Surrogate-model predictions

Na₂HgO₂(110) on top of GaAs(110) by surrogate r2SCAN+rVV10 => separation work 0.47 J/m2
NbIr(110) on top of Pb(100) by surrogate r2SCAN+rVV10 => separation work 2.43 J/m2
NiAl(110) on top of ilmenite-type CaSnO₃(011̄2) by surrogate r2SCAN+rVV10 (remark: this method failed a lab check: work of separation) => separation work 1.37 J/m2
Os(101̄1) on top of Rh₂P(100) by surrogate r2SCAN+rVV10 => separation work 5.62 J/m2
TiAl(110) on top of Zr₂InN(0001) by surrogate r2SCAN+rVV10 => separation work 3.77 J/m2
I4/mcm KInTe2(211) on Fm-3m NaI(100) by surrogate r2SCAN+rVV10 => separation work 0.21 J/m2
Pm-3m ScAl3(100) on Pm-3m LaPd3(100) by surrogate r2SCAN+rVV10 => separation work 4.94 J/m2
Fm-3m LaSe(100) on P-31m Li2ZrF6(10-10) by surrogate r2SCAN+rVV10 (remark: this method failed a lab check: work of separation) => separation work 0.37 J/m2